Machine-learning estimates for possibly hypothetical materials:

ML-r²SCAN shifted to the HSE06 gap run on LiPtF5 (C2/c) finished: refractive index at 589 nm (along c) = 1.7